We used a machine-learned model to estimate what the named method would give for every value below; these are not calculations or measurements. Some random noise has been added.

What does ML-estimated r²SCAN+rVV10 give for the relaxed work of separation (impurity left on the energetically preferred surface) of the Ca (001)/rhenium diboride-type ReB2 (11-20) interface with 12.5 atoms of C per square nanometre (remark: this method has passed no lab check, and failed one on pairs that react)? about 2.36 J/m2.
Within the ML-estimated r²SCAN+rVV10 approximation, the impurity-modified work of separation for Al (111) on C49-type HfSi2 (101) with 11.4 atoms/nm² of C between them (remark: this method has passed no lab check, and failed one on pairs that react) takes the value 1.9 J/m2.
For an overlayer of Ti (0001) on VSi-terminated A15-type V3Si (001) with S at 1/2 monolayer coverage at the buried interface (remark: not checked against measurements), the interfacial work of separation (both surfaces relaxed, impurity retained by the one that binds it more strongly) at the ML-estimated r2SCAN meta-GGA level of theory is 1.9 J/m2.
[ML-estimated r²SCAN+rVV10] The interfacial work of separation for the Mo (110)/rock salt-type TiN (110) boundary decorated with 9.9e14 atoms/cm² of Cl (remark: this method has passed no lab check, and failed one on pairs that react) is 1.4 J/m2.
Note that the ML-estimated r²SCAN+rVV10 relaxed film-substrate work of separation for Ir (111) bonded to Ti-terminated Mn5Si3-type Ti5Si3 (10-11) with H at 10.7 atoms per nm² in between (remark: this method has passed no lab check, and failed one on pairs that react) is 3.63 J/m2.
If you need the work of separation (relaxed separated slabs minus the joined interface, per unit area, with the impurity on its preferred side) for the V (110)/X1 oxyorthosilicate-type La2SiO5 (-101) junction incorporating 1/2 ML of Mg (remark: not checked against measurements), ML-estimated r2SCAN meta-GGA gives 0.8 J/m2.
For the Pd (111)/HfO2 (210) (polar orthorhombic hafnia type) interface after the addition of 14.0 atoms/nm² of Ti (remark: not checked against measurements), the ML-estimated r2SCAN meta-GGA relaxed separation energy per unit area is 2.66 J/m2.
Within the ML-estimated r²SCAN+rVV10 approximation, the work of adhesion (energy per area to part the interface into relaxed surfaces, leaving the impurity where the energy is lower) for the Mo (110)/Fe2P-type Pd2Si (10-11) interface after the addition of 11.7 O atoms per square nanometre (remark: this method has passed no lab check, and failed one on pairs that react) takes the value 1.0 J/m2.
Using ML-estimated r2SCAN meta-GGA, we find that the relaxed separation energy per unit area for Au (111)/TiSi2 (010) (C49 type) with 13.6 O atoms per square nanometre between film and substrate (remark: not checked against measurements) is about 0.9 J/m2.
According to ML-estimated r2SCAN meta-GGA, the relaxed film-substrate work of separation for the Ni (001)/ZrO2 (100) (polar orthorhombic hafnia type) stack with Cr at 3/4 monolayer coverage between the layers (remark: not checked against measurements) equals 2.69 J/m2.
We report the ML-estimated r²SCAN+rVV10 work of separation after relaxation for Fe (110) in contact with ZrO2 (001) (baddeleyite type) across an interface containing 7.5e14 Mn atoms per square centimetre (remark: this method failed a lab check: a work of adhesion's change between two substrates) as 2.5 J/m2.
The ML-estimated r²SCAN+rVV10 result for the work of separation of a layer of Li (110) on a substrate of anti-CdI2-type Ta2C (0001) with N at 13.8 atoms per nm² sandwiched between them (remark: this method has passed no lab check, and failed one on pairs that react) is 3.9 J/m2.
Estimated work of separation after relaxation for Sc (0001) on Ta-terminated CuAl2-type Ta2B (001) with Cl at an areal density of 8.5 nm^-2 between them (remark: not checked against measurements) (ML-estimated r2SCAN meta-GGA): about 0.2 J/m2.
The entry for the Cu (111)/TaN (11-20) (ε-TaN type) interface with Cr at a coverage of 0.20 ML (remark: not checked against measurements) records the ML-estimated r2SCAN meta-GGA work of separation (relaxed, with the impurity staying on whichever surface gives the lower energy) as 1.24 J/m2.
Checked the ML-estimated r2SCAN meta-GGA relaxed film-substrate work of separation for molybdenum disilicide-type WSi2 (001) covered first with an amount of Ti equivalent to 0.17 ML and then with Ag (111) (remark: not checked against measurements) and got 1.7 J/m2.
